Crystal & Method & Remark & Formation energy [eV/atom] \\
\hline
amorphous (ZrO$_2$)$_{0.71}$(La$_2$O$_3$)$_{0.29}$ & ML-r²SCAN+rVV10 & a learned potential made the glass & -3.73 \\
amorphous Ag$_{25}$Sb$_{38}$Te$_{37}$ (at.%) & ML-r²SCAN+rVV10 & a learned potential made the glass & 0.05 \\